Machine-learning estimates, not calculations

{"formula": "wurtzite GaN", "sg": "P63mc", "case": "Fe on Ga's site next to Mn on Ga's site", "xc": "ML-estimated HSE06", "remark": "shallow levels aren't counted", "(+/0) CTL below the CBM [eV]": 2.28}
{"formula": "wurtzite AlN", "sg": "P63mc", "case": "Na on Al's site next to Y on Al's site", "xc": "ML-estimated HSE06", "remark": "shallow levels aren't counted", "(+/0) CTL below the CBM [eV]": 5.1}
{"formula": "zircon-type ZrSiO4", "case": "beryllium–chromium complex (Be_Zr–Cr_i)", "xc": "surrogate HSE06", "remark": "shallow levels aren't counted", "(3+/2+) CTL below the CBM [eV]": 6.41}
{"formula": "α-quartz silica", "sg": "P3_221", "case": "nitrogen–vacancy complex (NO–VSi)", "xc": "ML-HSE06", "remark": "shallow levels aren't counted", "(3−/5−) CTL below the CBM [eV]": 0.63}
{"formula": "monoclinic hafnium oxide", "case": "sodium–nickel complex (Na_i–Ni_i)", "xc": "surrogate HSE06", "remark": "shallow levels aren't counted", "(0/−) CTL below the CBM [eV]": 0.6}
{"formula": "β-Si3N4", "sg": "P63/m", "case": "Sc on Si's site next to a vacancy of N", "xc": "estimated HSE06", "remark": "shallow levels aren't counted", "(−/2−) CTL below the CBM [eV]": 1.93}
{"formula": "silicon", "case": "palladium–copper complex (Pd_Si–Cu_i)", "xc": "estimated HSE06", "remark": "shallow levels aren't counted", "(0/−) CTL below the CBM [eV]": 0.29}
{"formula": "anatase (titanium dioxide)", "case": "lanthanum–carbon complex (La_Ti–C_i)", "xc": "ML-estimated HSE06", "remark": "shallow levels aren't counted", "(−/2−) CTL below the CBM [eV]": 0.02}
{"formula": "sapphire (alumina)", "case": "carbon–tellurium complex (CO–TeO)", "xc": "ML-estimated HSE06", "remark": "shallow levels aren't counted", "(4+/3+) CTL below the CBM [eV]": 6.36}
{"formula": "monoclinic ZrO2", "sg": "P21/c", "case": "Ge on Zr's site next to Li on Zr's site", "xc": "ML-estimated HSE06", "remark": "shallow levels aren't counted", "(0/−) CTL below the CBM [eV]": 4.15}
{"formula": "calcium fluoride", "sg": "Fm-3m", "case": "rhenium–fluorine complex (Re_Ca–F_i)", "xc": "ML-estimated HSE06", "remark": "shallow levels aren't counted", "(0/−) CTL below the CBM [eV]": 2.35}
{"formula": "3C-silicon carbide", "sg": "F-43m", "case": "lutetium–hydrogen complex (Lu_C–H_i)", "xc": "estimated HSE06", "remark": "shallow levels aren't counted", "(+/0) CTL below the CBM [eV]": 0.88}
{"formula": "rutile tin dioxide", "sg": "P4_2/mnm", "case": "tantalum–tungsten complex (TaSn–WSn)", "xc": "ML-HSE06", "remark": "shallow levels aren't counted", "(2+/+) CTL below the CBM [eV]": 0.52}
{"formula": "diamond-cubic Ge", "sg": "Fd-3m", "case": "Sn on Ge's site next to Zn on Ge's site", "xc": "ML-HSE06", "remark": "shallow levels aren't counted", "(−/2−) CTL below the CBM [eV]": 0.57}
{"formula": "cubic boron arsenide", "case": "molybdenum–oxygen complex (Mo_B–O_i)", "xc": "surrogate HSE06", "remark": "shallow levels aren't counted", "(2+/+) CTL below the CBM [eV]": 1.4}
{"formula": "β-Ga2O3", "sg": "C2/m", "case": "As on Ga's site next to F on O's site", "xc": "surrogate HSE06", "remark": "shallow levels aren't counted", "(3+/+) CTL below the CBM [eV]": 2.01}